# Predictions of a model fitted to DFT

At the ML-HSE06+SOC level, the Ga₀.₂₅Al₀.₇₅P/GaP interface, (001) orientation, at the in-plane lattice constant of GaAs (remark: this method failed a lab check) shows a conduction band offset (GaP relative to Al₀.₇₅Ga₀.₂₅P) of 0.22 eV.
At the ML-HSE06+SOC level, the In₀.₂₅Al₀.₃₁₂₅Ga₀.₄₃₇₅N/Al₀.₉₃₇₅In₀.₀₆₂₅N interface, (0001) orientation, at the in-plane lattice constant of GaN (remark: this method failed a lab check) shows a conduction band offset (In₀.₀₆₂₅Al₀.₉₃₇₅N relative to In₀.₂₅Al₀.₃₁₂₅Ga₀.₄₃₇₅N) of 1.32 eV.
At the ML-HSE06+SOC level, the In₀.₂₅Ga₀.₇₅As₀.₂₅Sb₀.₇₅/In₀.₀₆₂₅Al₀.₉₃₇₅As₀.₉₃₇₅Sb₀.₀₆₂₅ interface, (110) orientation, at the in-plane lattice constant of InAs (remark: this method failed a lab check) shows a conduction band offset (In₀.₀₆₂₅Al₀.₉₃₇₅As₀.₉₃₇₅Sb₀.₀₆₂₅ relative to In₀.₂₅Ga₀.₇₅As₀.₂₅Sb₀.₇₅) of 0.24 eV.
According to ML-HSE06+SOC, the In₀.₃₇₅Ga₀.₆₂₅As₀.₁₂₅Sb₀.₈₇₅/In₀.₈₁₂₅Al₀.₁₈₇₅As₀.₈₁₂₅Sb₀.₁₈₇₅ interface, (001) orientation, at the in-plane lattice constant of InP₀.₆₂₅Sb₀.₃₇₅ (remark: this method failed a lab check) has a conduction band offset (In₀.₈₁₂₅Al₀.₁₈₇₅As₀.₈₁₂₅Sb₀.₁₈₇₅ relative to In₀.₃₇₅Ga₀.₆₂₅As₀.₁₂₅Sb₀.₈₇₅) of -0.37 eV.
According to ML-HSE06+SOC, the InN/Zn₀.₉₃₇₅Cd₀.₀₆₂₅O interface, (101̄0) orientation, at the in-plane lattice constant of GaN (remark: this method failed a lab check) has a conduction band offset (Cd₀.₀₆₂₅Zn₀.₉₃₇₅O relative to InN) of 0.77 eV.
At the ML-HSE06+SOC level, the InP₀.₅₆₂₅As₀.₄₃₇₅/In₀.₃₇₅Al₀.₆₂₅As₀.₆₈₇₅Sb₀.₃₁₂₅ interface, (001) orientation, at the in-plane lattice constant of AlP₀.₃₁₂₅Sb₀.₆₈₇₅ (remark: this method failed a lab check) shows a conduction band offset (In₀.₃₇₅Al₀.₆₂₅As₀.₆₈₇₅Sb₀.₃₁₂₅ relative to InAs₀.₄₃₇₅P₀.₅₆₂₅) of 0.68 eV.
According to ML-HSE06+SOC, the GaP₀.₀₆₂₅As₀.₉₃₇₅/GaSb₀.₁₂₅P₀.₈₇₅ interface, (001) orientation, at the in-plane lattice constant of GaAs (remark: this method failed a lab check) has a conduction band offset (GaP₀.₈₇₅Sb₀.₁₂₅ relative to GaAs₀.₉₃₇₅P₀.₀₆₂₅) of 0.09 eV.
At the ML-HSE06+SOC level, GaAs0.0625Sb0.9375/In0.4375Al0.5625As0.25Sb0.75 on Al0.8125Ga0.1875Sb(001) (remark: this method failed a lab check) shows a conduction band offset (In₀.₄₃₇₅Al₀.₅₆₂₅As₀.₂₅Sb₀.₇₅ relative to GaAs₀.₀₆₂₅Sb₀.₉₃₇₅) of 0.34 eV.